The (102) surface of Sc5Ni2Pd [I4/mcm] was studied in ML-r²SCAN, where its γ_surf equals 1.38 J m⁻².